Machine-learning estimates, not calculations

compound & space group & system & method & remark & result \\
\hline
ZnTe & F$\bar{4}$3m, cubic & V$_{Te}$-Re$_{Zn}$ associate & ML-HSE06 & - & binding energy (positive if they attract) (Fermi level at the valence band's top) -0.57 eV \\
ZB GaAs & - & Fe$_{Ga}$-Al$_{Ga}$ associate & surrogate HSE06 & - & binding energy (positive if they attract) (Al_Ga(0) + Fe_Ga(-1) → Al_Ga–Fe_Ga(-1)) 0.02 eV \\
InGaZnO4 & P2/m & K on In's site next to Si on In's site, an ordered alloy & ML-HSE06 & - & binding energy (positive if they attract) (between neutral defects) 3.22 eV \\
c-Si & - & Mg$_{Si}$-In$_{Si}$ associate & ML-estimated HSE06 & - & binding energy (positive if they attract) (between neutral defects) 1.65 eV \\
2H-MoS$_2$ & - & Zn$_{Mo}$-P$_{S}$ associate & estimated HSE06 & shallow levels aren't counted & transition level above valence band (0/-1) 0.2 eV \\
zinc-blende SiGe & - & Co$_{i}$-C$_{Ge}$ associate, long-range-ordered alloy & estimated HSE06 & shallow levels aren't counted & transition level above valence band (+1/0) 0.84 eV \\
HfZrO$_4$ & Pc, monoclinic & V$_{Hf}$-As$_{O}$ associate, long-range-ordered alloy & ML-predicted HSE06 & shallow levels aren't counted & transition level below conduction band (+5/+3) 4.14 eV \\
bixbyite In2O3 & Ia-3 & N on O's site next to interstitial Co & ML-estimated HSE06 & - & binding energy (positive if they attract) (Fermi level at the conduction band's bottom) 0.75 eV \\
cubic Sc$_2$O$_3$ & Ia$\bar{3}$, cubic & K$_{i}$-N$_{O}$ associate & ML-estimated HSE06 & - & binding energy (positive if they attract) (between neutral defects) 3.88 eV \\
alpha-quartz SiO$_2$ & - & Zn$_{Si}$-F$_{O}$ associate & ML-estimated HSE06 & shallow levels aren't counted & transition level above valence band (0/-1) 1.51 eV \\
monoclinic Ga$_2$O$_3$ & - & C$_{i}$-Si$_{Ga}$ associate & ML-predicted HSE06 & - & binding energy (positive if they attract) (Si_Ga(+1) + C_i(+1) → Si_Ga–C_i(+2)) -0.4 eV \\
wurtzite GaN & P6$_3$mc, hexagonal & O$_{i}$-Hf$_{Ga}$ associate & ML-HSE06 & - & binding energy (positive if they attract) (Fermi level at mid-gap) 0.6 eV \\
baddeleyite-type HfO$_2$ & - & C$_{i}$-Lu$_{Hf}$ associate & ML-predicted HSE06 & - & binding energy (positive if they attract) (between neutral defects) 3.17 eV \\
4H-SiC & P6$_3$mc, hexagonal & Li$_{i}$-Ga$_{Si}$ associate & surrogate HSE06 & - & binding energy (positive if they attract) (Ga_Si(-1) + Li_i(+1) → Ga_Si–Li_i(0)) 0.78 eV \\
monoclinic ZrO$_2$ & - & interstitial chromium diffusion, charge state 0 & estimated HSE06 & - & migration barrier 2.35 eV \\
theta-Al$_2$O$_3$ & - & Se$_{O}$-Re$_{Al}$ associate & estimated HSE06 & shallow levels aren't counted & transition level above valence band (+2/+1) 2.38 eV \\
zinc-blende ZnSe & - & interstitial antimony diffusion, charge state +3 & ML-predicted r2SCAN & - & migration barrier 1.13 eV \\
diamond-cubic Ge & - & interstitial carbon diffusion, charge state -2 & ML-HSE06 & - & migration barrier 0.7 eV \\
cuprite (Cu$_2$O) & - & Cl$_{i}$-Te$_{O}$ associate & estimated HSE06 & - & binding energy (positive if they attract) (Fermi level at the conduction band's bottom) 0.27 eV \\
wurtzite AlN & - & Co$_{i}$-Hf$_{Al}$ associate & ML-HSE06 & - & binding energy (positive if they attract) (Hf_Al(0) + Co_i(-1) → Hf_Al–Co_i(-1)) 1.33 eV \\
GeO2 & P3121 & C migration by the vacancy mechanism, α-quartz, on O's site, paired with a vacancy of O, charge 0 & ML-estimated r2SCAN & - & migration barrier 3.1 eV \\
alpha-SnO & P4/nmm, tetragonal & Cl$_{O}$-Cd$_{Sn}$ associate & ML-estimated HSE06 & - & binding energy (positive if they attract) (Fermi level at mid-gap) 0.5 eV \\
wurtzite ZnO & - & zinc-vacancy-assisted migration of zinc-site rhenium, charge state +1 & estimated HSE06 & - & migration barrier 2.18 eV \\
zinc-blende InP & F$\bar{4}$3m, cubic & V$_{P}$-Ga$_{P}$ associate & ML-HSE06 & - & binding energy (positive if they attract) (between neutral defects) 1.21 eV \\